Machine-learning estimates, not calculations

| Crystal | Symmetry | System | Method | Remark | (-3/-4) defect level above the top of the valence band [eV] |
|---|---|---|---|---|---|
| alpha-alumina | R3̄c, rhombohedral | Mn_Al–Oᵢ | ML-predicted HSE | shallow levels aren't counted | 7.91 |